# Properties predicted by machine learning for known or invented materials (not calculations)

IrCu$_2$Ga$_7$ (space group #128) by ML-r2SCAN -> resistivity ρ at 300 K 39.3 μΩ·cm
Y3W (space group Fm-3m) by ML-r2SCAN -> resistivity ρ at 300 K 95 μΩ·cm
CaRhZn (space group #62) by ML-r2SCAN -> resistivity ρ at 300 K 17.6 μΩ·cm
Bi$_3$Se$_2$Si$_2$ (space group #166) by ML-r2SCAN -> resistivity ρ at 300 K 55 μΩ·cm
FeCoNi$_3$ (space group #123) by ML-r2SCAN -> resistivity ρ at 300 K 2.33 μΩ·cm
Zn2Ni5Cu5 (space group Pmmm) by ML-r2SCAN -> resistivity ρ at 300 K 5.2 μΩ·cm
CaZnSi (space group #194) by ML-r2SCAN -> resistivity ρ at 300 K 73 μΩ·cm
ZrHf3C4 (space group Cmmm) by ML-PBEsol -> resistivity ρ at 300 K 14.3 μΩ·cm
Mg$_2$B (space group #166) by ML-r2SCAN -> resistivity ρ at 300 K 7.3 μΩ·cm
Sc$_2$Ga$_{27}$Fe$_6$B$_9$Mo$_4$ (space group #99) by ML-r2SCAN -> resistivity ρ at 300 K 75 μΩ·cm
Mg$_5$AlAu$_9$ (space group #72) by ML-r2SCAN -> resistivity ρ at 300 K 12.8 μΩ·cm
Sr$_3$Ni (space group #12) by ML-r2SCAN -> resistivity ρ at 300 K 30.3 μΩ·cm
Ba$_5$RhAu$_9$ (space group #107) by ML-r2SCAN -> resistivity ρ at 300 K 42.1 μΩ·cm
Y$_3$ScO (space group #221) by ML-r2SCAN -> resistivity ρ at 300 K 75 μΩ·cm
Ti$_2$TaNbC$_4$ (space group #10) by ML-r2SCAN -> resistivity ρ at 300 K 17.9 μΩ·cm
ThSbN (space group #12) by ML-r2SCAN -> resistivity ρ at 300 K 43.5 μΩ·cm
Ag<sub>3</sub>Sc<sub>4</sub>Na (space group Pmmm) by ML-r2SCAN -> resistivity ρ at 300 K 45.3 μΩ·cm
Mo$_4$C$_3$ (space group #12) by ML-r2SCAN -> resistivity ρ at 300 K 79 μΩ·cm
ScPd$_2$Sn (space group #225) by ML-PBEsol+SOC -> resistivity ρ at 300 K 51 μΩ·cm
Cr$_2$PtAu$_2$ (space group #139) by ML-r2SCAN -> resistivity ρ at 300 K 16.9 μΩ·cm
RbNaPa2S5 (space group I4/mcm) by ML-r2SCAN -> resistivity ρ at 300 K 152 μΩ·cm
Zr$_4$NbC$_5$ (space group #139) by ML-r2SCAN -> resistivity ρ at 300 K 28.0 μΩ·cm
CePr$_3$Ga$_2$Ge$_6$Ru$_6$ (space group #6) by ML-r2SCAN -> resistivity ρ at 300 K 67 μΩ·cm
Cs2NiSn6B4Pb2 (space group P4mm) by ML-PBEsol -> resistivity ρ at 300 K 36.3 μΩ·cm